Machine-learning estimates, not calculations

With surrogate hybrid DFT (HSE06), we obtain for a defect pair of the lithium interstitial and the hydrogen interstitial (Li<sub>i</sub>–H<sub>i</sub>) in monoclinic hafnium oxide a binding energy (positive if they attract) (between neutral defects) of 3.36 eV.